Approximate values: calculated results with some random noise added.

Approximate r²SCAN+rVV10 predicts the work of separation for Pca21 ZrO2(100) on Pna21 MgSiN2(010) to be 3.10 J/m².
Checked the approximate r²SCAN+rVV10 work of separation for orthorhombic SrCaSn (001)/rhombohedral KLaS2 (10-11) and got about 0.61 J/m².
The short answer is that the approximate r²SCAN+rVV10 work of separation for tetragonal MnIr (112)/cubic ZnS (110) (remark: this method failed a lab check: work of separation) is about 1.75 J/m².
System: an Ir (111)/aluminium diboride-structured MgB2 (10−11) stack (remark: this method failed its lab check); functional: approximate r²SCAN+rVV10; work of separation: 3.88 J/m².
Turning to tetragonal TiAl3 (112)/trigonal La2O3 (01-11) (remark: this method failed a lab check: work of separation), the approximate r²SCAN+rVV10 work of separation amounts to about 1.33 J/m².
This section concerns I4/mmm Ba2ZrO4(001) on I-42m Cu2CdGeTe4(001), whose work of separation in approximate r²SCAN+rVV10 is 0.79 J/m².
With the approximate r²SCAN+rVV10 functional, the work of separation for a Sn (100)/delafossite-structured PdCoO2 (01−12) stack (remark: this method failed its lab check) works out to about 0.96 J/m².
The approximate r²SCAN+rVV10 prediction for the work of separation of a K (110)/MnP-structured NiSi (210) stack is 1.42 J/m².
Approximate r²SCAN+rVV10 | cubic NiSi2 (110)/orthorhombic Ir2Si (010) | work of separation | about 3.9 J/m²
The approximate r²SCAN+rVV10 work of separation for a Fe (110)/monoclinic tungsten trioxide-structured WO3 (−101) stack (remark: this method failed a lab check: a work of adhesion's change between two substrates) is 1.17 J/m².
For hexagonal Cr2AlC (0001)/hexagonal CdS (0001)A (remark: this method failed a lab check: work of separation), approximate r²SCAN+rVV10 gives the work of separation as about 2.6 J/m².
